Surrogate-model predictions

- Zr(10-10) (P6₃/mmc) on top of Nb₂Se₃(10-1) (P2₁/m): ML-predicted r²SCAN+rVV10 work of interfacial separation 2.3 J/m^2
- La(0001) (P6₃/mmc) on top of Ba₃P₁₄(010) (P2₁/c): ML-predicted r²SCAN+rVV10 (remark: this method failed a lab check: work of separation) work of interfacial separation 2.01 J/m^2
- NiSi(001) (Pnma) on top of LaBO₃(101) (Pnma): ML-predicted r²SCAN+rVV10 (remark: this method failed a lab check: work of separation) work of interfacial separation 1.08 J/m^2
- P-3m1 PtSe2(0001) on Pnma Cd2GeAs4(100): ML-predicted r²SCAN+rVV10 (remark: this method failed a lab check: work of separation) work of interfacial separation 0.49 J/m^2
- Mo₂GaC(0001) (P6₃/mmc) on top of Cu(100) (Fm-3m): ML-predicted r²SCAN+rVV10 work of interfacial separation 4.41 J/m^2
- TaC(100) (Fm-3m) on top of RbSmSe₂(10-14) (R-3m): ML-predicted r²SCAN+rVV10 (remark: this method failed a lab check: work of separation) work of interfacial separation 0.82 J/m^2
- P21/m Nb2Se3(10-1) on Fm-3m TaC(100): ML-predicted r²SCAN+rVV10 work of interfacial separation 0.96 J/m^2
- La₂Si₂O₇(001) (P2₁/c) on top of CdSiAs₂(110) (I-42d): ML-predicted r²SCAN+rVV10 work of interfacial separation 0.85 J/m^2
- WSi₂(101) (I4/mmm) on top of Zr₂N₂S(0001) (P6₃/mmc): ML-predicted r²SCAN+rVV10 (remark: this method failed a lab check: work of separation) work of interfacial separation 2.13 J/m^2
- In(101) bonded to C49-type TiSi₂(001): ML-predicted r²SCAN+rVV10 (remark: this method has passed no lab check, and failed one on pairs that react) work of separation (WoS) 1.45 J/m^2
- In(101) (I4/mmm) on top of HfRu(111) (Pm-3m): ML-predicted r²SCAN+rVV10 work of interfacial separation 3.39 J/m^2
- Fm-3m TaN(100) on P42/mnm RuO2(101): ML-predicted r²SCAN+rVV10 work of interfacial separation 3.58 J/m^2
- ZrC(100) (Fm-3m) on top of In(101) (I4/mmm): ML-predicted r²SCAN+rVV10 work of interfacial separation 1.53 J/m^2
- P63/mmc Tm(10-11) on Pnma Ni3B(010): ML-predicted r²SCAN+rVV10 work of interfacial separation 4.44 J/m^2
- La(111) bonded to LiGaO₂(100): ML-predicted r²SCAN+rVV10 (remark: this method failed a lab check: a work of adhesion's change between two substrates) work of separation (WoS) 2.43 J/m^2
- Pt3Sn(111) on WC-ended W2C(110) (ζ-Fe2N structure): ML-predicted r²SCAN+rVV10 (remark: this method has passed no lab check, and failed one on pairs that react) work of separation (WoS) 3.73 J/m^2
- Nb(110) (Im-3m) on top of LaInO₃(001) (Pnma): ML-predicted r²SCAN+rVV10 (remark: this method failed a lab check: work of separation) work of interfacial separation 3.52 J/m^2
- NaI(100) (Fm-3m) on top of BaGeO₃(001) (P2₁2₁2₁): ML-predicted r²SCAN+rVV10 work of interfacial separation 0.49 J/m^2
- I4122 CdAs2(110) on I4/mmm Ca4As2O(001): ML-predicted r²SCAN+rVV10 work of interfacial separation 1.08 J/m^2
- Pt(111) (Fm-3m) on top of PdTe(0001) (P6₃/mmc): ML-predicted r²SCAN+rVV10 work of interfacial separation 2.77 J/m^2
- Pm-3m LuMg(100) on F-43m BN(110): ML-predicted r²SCAN+rVV10 (remark: this method failed a lab check: work of separation) work of interfacial separation 2.36 J/m^2
- TiSi₂(111) (Fddd) on top of NdHg(100) (Pm-3m): ML-predicted r²SCAN+rVV10 work of interfacial separation 2.74 J/m^2
- PbF₂(111) (Fm-3m) on top of RbErS₂(0001) (R-3m): ML-predicted r²SCAN+rVV10 work of interfacial separation 0.28 J/m^2
- TiH₂(101) (I4/mmm) on top of Hf₅Ge₃(10-10) (P6₃/mcm): ML-predicted r²SCAN+rVV10 work of interfacial separation 2.98 J/m^2
- BeO(10-10) (P6₃mc) on top of PbSe(110) (Fm-3m): ML-predicted r²SCAN+rVV10 work of interfacial separation 0.51 J/m^2
- Re(0001) (P6₃/mmc) on top of AlB₂(0001) (P6/mmm): ML-predicted r²SCAN+rVV10 work of interfacial separation 4.35 J/m^2
- Im-3m Li(110) on Pmna PdP2O6(010): ML-predicted r²SCAN+rVV10 (remark: this method failed a lab check: work of separation) work of interfacial separation 1.96 J/m^2
- ScNi₂(111) (Fd-3m) on top of PtSb(10-10) (P6₃/mmc): ML-predicted r²SCAN+rVV10 work of interfacial separation 2.85 J/m^2
- Cr(110) bonded to B-terminated AlB₂(0001): ML-predicted r²SCAN+rVV10 (remark: this method has passed no lab check, and failed one on pairs that react) work of separation (WoS) 4.79 J/m^2
- In(001) (I4/mmm) on top of HoTe(100) (Fm-3m): ML-predicted r²SCAN+rVV10 work of interfacial separation 1 J/m^2
- ScGe₂(010) (Cmcm) on top of PtSb(10-10) (P6₃/mmc): ML-predicted r²SCAN+rVV10 work of interfacial separation 1.69 J/m^2
- LuIr₂(111) (Fd-3m) on top of Pd₃P₂S₈(0001) (P-3m1): ML-predicted r²SCAN+rVV10 (remark: this method failed a lab check: work of separation) work of interfacial separation 1.7 J/m^2